Calculated results with some random noise added

When a complex of a Sc_Zr substitution and substitutional Ta on the Zr sublattice in monoclinic ZrO2 (P21/c) is calculated with approximate HSE06, the binding energy when E_F lies at mid-gap is 0.11 eV.
When In substituting for Hf adjacent to one Sc atom in place of a host Hf atom in monoclinic HfO2 is calculated with approximate HSE06, the binding energy for E_F pinned at mid-gap is -0.34 eV.
We ran approximate HSE06 on Al occupying one Si site and one Be atom in place of a host Si atom on neighbouring sites in 4H-SiC (P63mc) and found that its defect-pair binding energy for Al_Si(-1) + Be_Si(-2) → Al_Si–Be_Si(-3) is -1.09 eV.